Sc2ZrN3 (I4/mmm); ML-r2SCAN, quasi-harmonic to first order; mean linear thermal expansion at 300 K by r2SCAN 6.9 10⁻⁶/K
Al2Se3 (Cc), Be on Al's site; ML-HSE06 (remark: further charges may be stable); transition level above valence band (0/-1) 0.50 eV
a-Nb-Zn (48 at.% Zn, balance Nb); ML-r2SCAN+rVV10 (remark: a learned potential made the glass); Young's modulus 115 GPa
Sc2Mo2C3 (No. 63), (001)-oriented surface; ML-r2SCAN; work function 3.96 eV